Every entry in this file is a machine-learned estimate of what the listed functional would return, not a calculated or measured result. Some random noise has been added.

Within the ML-estimated HSE06 approximation, the neutral binding energy (referenced to the two isolated neutral defects, positive if pairing is favoured) for La at a site normally held by Mo as a nearest neighbour of the Sb-on-S substitution in monolayer MoS2 takes the value 0.21 eV.
Our ML-estimated r2SCAN estimate of the dopant segregation energy (best interface site relative to the semiconductor interior, negative if the interface is preferred) for a single Zn interstitial at the buried interface of GdSi2-covered Si(001) (remark: an idealized interface) is -2.18 eV.
The table lists the ML-estimated r2SCAN work of separation after relaxation for a layer of Al3Sc(111) on a substrate of TiSi2(111) (C49 structure) with 5.8e14 S atoms per square centimetre sandwiched between them (remark: not checked against measurements) as 1.08 J/m².
Property: incremental binding energy (separate cluster and interstitial minus the combined complex, all neutral); system: Si containing an interstitial Ag atom attached to the dopant-decorated vacancy SnV; ML-estimated HSE06 value: 3.94 eV.
Property: interface segregation energy; system: one H atom in an interstitial position at the Si(111) face beneath a layer of Ti2In5 (remark: an idealized interface); ML-estimated r2SCAN value: about -1.5 eV.
Evaluating the neutral complex binding energy for one Fe atom in an interstitial position immediately neighbouring substitutional As in germanium with ML-estimated HSE06 gives 0.6 eV.
According to ML-estimated r2SCAN, the energy of segregation (dopant at the optimal interface site minus dopant in the semiconductor) for the Pd interstitial in the interfacial region of Cr3Ga (relaxed from COD 1524415)/Si(001) (remark: an idealized interface) equals -2.0 eV.
Note that the ML-estimated r2SCAN+rVV10 work of separation (relaxed separated slabs minus the joined interface, per unit area, with the impurity on its preferred side) for Rh(001) deposited over 1.6 atoms of N per square nanometre on BaWO4(001) (scheelite structure) (remark: this method failed a lab check: a work of adhesion's change between two substrates) is 0.88 J/m2.
Method: ML-estimated HSE06; property: defect binding energy (pair and separate parts all uncharged, positive means bound); structure: the first-neighbour pair formed by the Cu_i defect and As occupying one Ge site in germanium; value: -0.05 eV.
When the Zn interstitial and the S_i defect side by side in zinc-blende GaAs is treated with ML-estimated HSE06, the neutral-state binding energy is 1.5 eV.
In the case of a single Mn atom replacing Ge immediately neighbouring Ti on the Ge sublattice in germanium, the neutral-pair binding energy (positive when the pair is more stable than its separate neutral parts) from ML-estimated HSE06 is about 1.5 eV.
For the segregation energy for RhSi (FeSi type) on Ge(001) with an interstitial Ti atom at the interface (remark: an idealized interface), the ML-estimated r2SCAN value is -2.32 eV.
Within the ML-estimated HSE06 approximation, the neutral binding energy (referenced to the two isolated neutral defects, positive if pairing is favoured) for the O vacancy directly beside one Au atom in place of a host Ga atom in Ga2O3 takes the value 3.96 eV.
For the interface between Ir(001) and Ga2O3(11-20) (corundum structure) containing B at a dose of 1.2e15 cm^-2 (remark: not checked against measurements), the relaxed separation energy per unit area expected from ML-estimated r2SCAN is 1.9 J/m2.
The stepwise interstitial binding energy obtained with ML-estimated HSE06 for Ge containing an extra B atom between lattice sites attached to the dopant-decorated vacancy PV (remark: all defects neutral) is about 4.9 eV.
When a pair of adjacent defects in silicon comprising the Cr_Si substitutional defect and one Be atom in place of a host Si atom is treated with ML-estimated HSE06, the pair binding strength (energy by which the neutral pair lies below its separate neutral constituents) is 0.5 eV.
